Surrogate-model predictions

compound & functional & remark & work of separation per unit area [J/m²] \\
\hline
trigonal Co2AlSi2(0001)/hexagonal MoSe2(0001) junction & estimated r2SCAN+rVV10 & this method failed a lab check: work of separation & 0.4 \\
rhombohedral PdCoO2(01-12)/cubic CoSi(110) junction & estimated r2SCAN+rVV10 & - & 2.4 \\
hexagonal Ta2GaC(0001)/monoclinic Nb6C5(11-1) junction & estimated r2SCAN+rVV10 & - & 4.2 \\
Pm-3m ZrIr3(100) on Cmc21 Bi2SiO5(100) & estimated r2SCAN+rVV10 & this method failed a lab check: work of separation & 3.1 \\